## RhNi$_{3}$ in Pmmn, orthorhombic, (001) surface plane
ML-r²SCAN results
surface energy: 2.2 J m-2

## Li3IrH6 in Pnma
ML-r²SCAN results
remark: without LO-TO splitting
ω$_{max}$(Γ): 2186 cm⁻¹

## SrBi2Ta2O9 in I4/mmm, (001) surface
ML-r²SCAN results
surface energy: 0.9 J m-2

## PdP$_{3}$ in I2$_{1}$3, cubic
ML-HSE06 results
predicted bandgap: 0.0 eV